| compound | symmetry | method | result |
|---|---|---|---|
| Zn₆In₈Cu | P3̄1m | ML-DFT-r2SCAN | atomic volume 21.2 Å^3/atom |
| Rb₁₄Ti₇TlTe₁₄Se₈ | Cmcm | ML-r2SCAN+rVV10 shifted to the HSE06 gap | direct absorption edge (α = 10 μm⁻¹) 1.32 eV |
| La₂TeS₂ | P3̄m1 | ML-r2SCAN and r2SCAN+rVV10 | electronic polarizability α_e 23.4 Å³ per formula unit |
| MgZn₃Te₄ | Pmn2₁ | ML-r2SCAN+rVV10 and r2SCAN | maximum k_t² 0.04 % |